# Machine-learning estimates for possibly hypothetical materials (not simulated directly)

Formula & Symmetry & Theory & Remark & Estimated band gap Eg [eV] \\
\hline
orthorhombic magnesium iron molybdenum oxide (MgFeMoO4) & Imma & ML-DFT-HSE06 & - & 1.5 \\
orthorhombic In3ThSb3Se11 & C222 & an ML model of an optimally tuned hybrid with spin-orbit coupling & - & 1.4 \\
orthorhombic cesium lithium titanium sulfide (CsLiTiS3) & Cmcm & ML-DD-RSH-CAM with spin-orbit coupling & - & 2.6 \\
tetragonal sodium hafnium samarium selenide (NaHfSmSe4) & P4_122 & ML-DFT-HSE06 & 4f levels left out & 2.2 \\
triclinic C28H12F4N4O2S2 & P-1 & ML-DFT-HSE06 & - & 2.6 \\
trigonal MoW18NS34 & P3m1 & ML-DFT-HSE06 & - & 0.9 \\
hexagonal barium bismuth niobium oxide (Ba2BiNbO6) & P6_3mc & ML-DFT-HSE06 & - & 3.3 \\
monoclinic FeGa2As3Se9 & Pc & ML-DFT-HSE06 & - & 1.6 \\
trigonal barium niobium molybdenum oxide (Ba3Nb2MoO9) & P-3m1 & ML-DFT-HSE06 & - & 0.0 \\
AuAl3Pb2S8 & R3m & ML-DFT-HSE06 & - & 1.3 \\
orthorhombic Sb6As8S21 & Fmm2 & ML-DFT-HSE06 & - & 2.2 \\
MnGeO3 & C2/c & ML-DFT-HSE06 & - & 2.5 \\
Sr2CaSn5B2O12 & P-1 & ML-DFT-HSE06 & - & 2.7 \\
monoclinic strontium magnesium aluminum selenide (SrMg2Al6Se12) & P2 & ML-DFT-HSE06 & - & 3.4 \\
monoclinic GdLi2SbO6 & C2 & ML-DFT-HSE06 & - & 4.6 \\
orthorhombic Mg2NaK3Ge2O8 & Pca2_1 & ML-DFT-HSE06 & - & 5.3 \\
monoclinic C15H10O6Zn & P2/c & ML-DFT-HSE06 & - & 3.6 \\
rhombohedral ZnTiP2O8 & R3 & ML-DFT-HSE06 & - & 4.5 \\
tetragonal silicon dicarbodiimide (Si(CN2)2) & I4_122 & ML-DD-r²SCANH with spin-orbit coupling & - & 7.3 \\
trigonal potassium silver cadmium sulfide (KAgCdS2) & P3m1 & ML-DFT-HSE06 & - & 1.5 \\
rhombohedral thallium metaborate (TlBO2) & R-3 & ML-DFT-HSE06 & - & 3.8 \\
monoclinic Ra3Ge4S6 & P2_1/m & ML-DD-r²SCANH with spin-orbit coupling & - & 2.2 \\
monoclinic Ti3La4O8S4 & C2 & ML-DFT-HSE06 & - & 2.3 \\
cubic Na-In compound Na3In2 & P4_132 & ML-DFT-HSE06 & - & 0.0 \\
cubic americium selenide (AmSe) & Fm-3m & ML-DFT-HSE06 & - & 0.0 \\
monoclinic TiHoO3Cl & C2/m & ML-DFT-HSE06 & 4f levels left out & 5.0 \\
cubic copper ruthenium oxide (CuRuO3) & Im-3 & ML-DFT-HSE06 & - & 0.0 \\
freieslebenite PbAgSbS3 & - & ML-GW (G0W0@r²SCAN) & - & 1.8 \\
monoclinic Ge13H20Y2O5 & C2/c & ML-DFT-HSE06 & - & 2.8 \\
PbAs2Po4 & C2/m & ML-DFT-HSE06 & - & 0.1 \\
C16H13NO5 & P-1 & ML-DFT-HSE06 & - & 3.1 \\
rhombohedral MgLaGeBr & R-3m & ML-DFT-HSE06 & - & 1.3 \\